| Crystal | Symmetry | System | Theory | Result |
|---|---|---|---|---|
| Ge₂H₄CdI₈O₂ | P-1 | - | ML-r2SCAN+rVV10 | splitting of the top two valence bands 0.075 eV |
| Sr₂Cu₂US₅ | C2/m | at T = 300 K | ML-DFT (r2SCAN) | median heat-carrier MFP 25.4 nm |
| RbHfAsS | Pmmn | - | ML-r2SCAN+rVV10 | TD derived from the average phonon frequency 284 K |
| Ti3SbTe3 | P63/m | - | ML-r2SCAN+rVV10 | E_coh 4.36 eV per atom |